Rough figures, taken from calculations and perturbed at random.

With the approximate r2SCAN+rVV10 functional, the W_sep for Pm-3m VTc(111) on P63mc Ru7B3(0001) works out to 5.44 J/m².
Approximate r2SCAN+rVV10 puts the energy per unit area to separate the interface into unrelaxed slabs for 1L ZrSe2 in contact with Ti (10-10) (remark: the sheet didn't stay whole) at 2.2 J/m².
The short answer is that the approximate hybrid DFT (HSE06) association energy for neutral defects (> 0 is attractive) for a Bi–Sb defect pair (Bi_{Si}–Sb_{Si}) in Si is 0.06 eV.
System: a SnNb2O6 (100)/cubic C (110) junction; functional: approximate r2SCAN+rVV10 with HSE06 band edges; VBO (film − the substrate): 1.50 eV.
The table lists the approximate r2SCAN+rVV10 with HSE06 band edges n-type Schottky barrier for PdGe (011) on CrGeTe3 (0001) (remark: this method failed a lab check: a barrier's change between two metals on one substrate) as 0.30 eV.
For the energy of segregation from the bulk for the carbon dopant replacing germanium at site 6 of plane 1, next to 1 Ti, 1 Ge and 2 Si atoms, in an amorphous Ti0.50(Si,Ge)0.50 contact to Si0.5Ge0.5 (wide sample 6), the approximate HSE06+SOC value is about -0.4 eV.
